At the ML-r2SCAN+rVV10 with HSE06 band edges level, R-3m Bi2Te2Se(0001)/P6_3/mmc LiNbO2(0001) shows a valence band step from LiNbO2 to Bi2Te2Se of -1.10 eV.

At the ML-r2SCAN+rVV10 with HSE06 band edges level, Ir(001) on YF3(010) (β-YF3 structure) shows an electron injection barrier of 4.53 eV.

At the ML-r2SCAN+rVV10 with HSE06 band edges level, a Fm-3m ScAs(100) contact to F-43m InSb(100) (remark: this method failed a lab check) shows an electron injection barrier of 0.16 eV.

At the ML-r²SCAN level, a (010)-oriented surface of Hf2PN4 in #47 shows a surface energy of 1.05 J/m2.

According to ML-r2SCAN+rVV10 with HSE06 band edges, Li on Cd's site in Mg2HgCdS4 in I-42m (in the growth that favours it most) (remark: further charges may be stable) has a formation energy with the Fermi level at midgap of 0.42 eV.

At the ML-HSE06+SOC level, Si0.25Ge0.75/Si0.1875Ge0.8125 on Si0.25Ge0.75(001) (remark: this method failed a lab check) shows a valence band step from Si0.1875Ge0.8125 to Si0.25Ge0.75 of -0.06 eV.

At the ML-r²SCAN level, Sc3Ge9B36C in #160 shows an E_f of -0.14 eV/atom.

At the ML-r2SCAN+rVV10 level, CdInSbTe in #160 shows a m_e* of 0.055 mₑ.

According to ML-r2SCAN+rVV10, amorphous Ge0.45Al0.34La0.21O1.725 (remark: a learned potential made the glass) has a mass per unit volume of 4.49 g/cc.

According to ML-r²SCAN, RaAl(BO3)F2 in P-62c has a m_e* of 0.43 mₑ.

At the ML-r2SCAN, quasi-harmonic to first order level, CaNiHfSi2 in #119 shows an average linear CTE at 300 K (r2SCAN) of 10.0 ppm/°C.

According to ML-r2SCAN with HSE06 band edges, a missing Ca atom in Ca23InPaW7O48 in #14 (under the most favorable growth conditions for the defect) (remark: further charges may be stable) has a formation energy with the Fermi level at midgap of 1.23 eV.